Co4Si5 (space group P21/m) / ML-DFT-r2SCAN / modulus of rigidity (G): 114 GPa
HfO2-P2O5-SiO2 glass (24.3 mol% SiO2 and 15.6 mol% P2O5, balance HfO2) / ML-r2SCAN+rVV10 (remark: a learned potential made the glass) / elastic modulus (E): 85 GPa
Zr3Mn6Al17Cu7Ir6Rh6 (space group P4mm, No. 99) / ML-DFT-r2SCAN / modulus of rigidity (G): 93 GPa
Ti5Se4(110)/monoclinic ZrO2(11-1) interface, coincidence cell 2 / ML-r2SCAN+rVV10 with HSE06 band edges (remark: this method failed a lab check) / E_c − E_F at the interface: 0.82 eV
(110) BaMn2OSe2 surface (space group P4/mmm, No. 123), from the bulk band edges / ML-DFT-HSE06 / valence band maximum below the vacuum level: 4.84 eV
SnGeO4 (space group Cmmm), (131) surface / ML-DFT-r2SCAN / valence band maximum below the vacuum level: 7.60 eV
Pd6Sn2As (space group P-62m, No. 189) / ML-DFT-r2SCAN / predicted E_gap: 0.00 eV
Si0.66Ti0.34OxNy glass (N/(N+O) = 0.29) / an ML model of a learned potential / ρ_mass: 3.00 g/cm³
a-B0.7Sr0.3O1.35/GaN heterojunction / ML-r2SCAN with hybrid band edges (remark: a learned potential made the glass; this method failed a lab check) / CBO (B0.7Sr0.3O1.35 minus GaN): 3.09 eV
MgZrGa (space group I4/mmm, No. 139) / ML-r2SCAN, quasi-harmonic to first order / average linear CTE at 300 K (r2SCAN): 11.9 ×10⁻⁶ K⁻¹
Cd(0001) on rock salt-type MgO(110) / ML-r2SCAN+rVV10 with HSE06 band edges / E_c − E_F at the interface: 2.96 eV
TiOS (space group R3, No. 146) / ML-r2SCAN+rVV10 / ΔH_f: -2.37 eV/atom